This document contains no calculations or measurements, only machine-learned estimates of what each named method would give. Some random noise has been added.

Entry for the (F<sub>Si</sub>–Au<sub>i</sub>) defect complex in Si: surrogate HSE06 complex binding energy (positive means attraction) for neutral defects = 3.9 eV.
This section concerns Na(110) bonded to TaB(111) with 1/2 ML of F in between (remark: not checked against measurements), whose relaxed separation energy per unit area in surrogate r²SCAN is 1.5 J m⁻².
Modelling the Nb(110)/HfSi(210) interface with C at a dose of 3.8e14 cm^-2 (remark: not checked against measurements) with surrogate r²SCAN, one finds that the film-substrate work of separation (including relaxation, with the impurity remaining on the surface where it is more stable) is 3.8 J m⁻².
Entry for C49-TiSi2 (C49) on Ge(110) with the B interstitial at the interface (remark: an idealized interface): surrogate r²SCAN best-site segregation energy (interface minus semiconductor interior) = about -3.3 eV.
If you need the binding energy (positive if they attract) (between neutral defects) for interstitial Mn next to interstitial W in rutile TiO2 (P42/mnm), surrogate HSE06 gives -0.3 eV.
Applied to interstitial Fe next to interstitial Li in wurtzite GaN (P63mc), surrogate HSE06 gives the binding energy E_b for neutral pair from neutral constituents (positive = bound) as 1.2 eV.
We consider a film of W(110) on SrO-terminated SrTiO3(001) with 1.3e15 atoms/cm² of O at the interface (remark: this method failed a lab check: a work of adhesion's change between two substrates), for which the surrogate r2SCAN+rVV10 impurity-modified work of separation is 0.9 J m⁻².
The surrogate r²SCAN functional places the best-site segregation energy for the Li_i defect placed at the BaGe-on-Si(100) interface (remark: an idealized interface) at -0.3 eV.
With the surrogate r²SCAN functional, the relaxed film-substrate work of separation for ZnF2(110) covered first with Zr impurities at 1.1e15 cm⁻² and then with Au(001) (remark: not checked against measurements) works out to 1.9 J m⁻².
What does surrogate HSE06 give for the binding energy (positive if they attract) (between neutral defects) of the Hf interstitial neighboring the B interstitial in C-type O₃Y₂? 2.0 eV.
Based on surrogate r2SCAN+rVV10, the relaxed separation work (lower of the values for leaving the impurity on the film or on the substrate) for a film of Bi(0001) on NiSi(210) with F at a coverage of 1.12 ML at the interface (remark: this method has passed no lab check, and failed one on pairs that react) is estimated at about 0.6 J m⁻².
Going by surrogate HSE06, the binding energy Eb for neutral defects (positive means attraction) for V_Ge–C_Si in zinc-blende Si0.5Ge0.5 (atomically ordered alloy) should be -0.2 eV.
